Machine-learned estimates follow: all values approximate what the named method would give, and none is a calculation or measurement. Some random noise has been added.

For the Li-on-Si substitution as a nearest neighbour of interstitial H in SiGe, ordered as zinc blende (the real alloy is random), the complex binding energy (sum of the two neutral formation energies minus that of the neutral pair) expected from surrogate HSE06 is about 2.0 eV.
Density functional theory with surrogate r2SCAN puts the relaxed work of separation for the Au(111)/FeSi-type CoSi(110) stack with 8.6 S atoms per square nanometre between the layers (remark: not checked against measurements) at 0.1 J/m2.
What does surrogate r2SCAN give for the impurity-modified work of separation of the TiN(001)/Ti-ended Ti2AlC(0001) (211 MAX structure) interface with a sheet density of 1.0e15 S atoms per cm² (remark: not checked against measurements)? 0.9 J/m2.
Using surrogate HSE06, we find that the pairing energy (isolated neutral defects minus neutral pair, positive if bound) for Sb on a host lattice site directly beside the Se-on-Ge substitution in Ge (Fd-3m) is about 0.5 eV.
The interfacial dopant segregation energy that surrogate r2SCAN assigns to substitutional N on the Si site sitting between the NbGe2 (CrSi2 type) film and the SiGe(110) surface (remark: an idealized interface) is about -2.8 eV.
In the surrogate r2SCAN+rVV10 description of Rh(111) deposited over S at a dose of 4.3e14 cm^-2 on VN(001) (rock salt structure) (remark: this method has passed no lab check, and failed one on pairs that react), the interfacial work of separation is 0.9 J/m².
The surrogate HSE06 functional places the defect-pair binding energy for a defect pair in GeO2 (P42/mnm) with the Be-on-Ge substitution next to the Cd_Ge substitutional defect (remark: all defects neutral) at 0.5 eV.
